formula  space group  case  theory  remark  result
FrCs₇Cl₈(001) surface  P4̄m2, #115  from the bulk band edges  ML-r²SCAN+rVV10  -  ionization energy 5.75 eV
amorphous Nd0.6Sc0.4O1.5 on 4H-SiC  -  -  ML-r²SCAN with hybrid band edges  a learned potential made the glass; this method failed a lab check; 4f levels left out  electron barrier 0.11 eV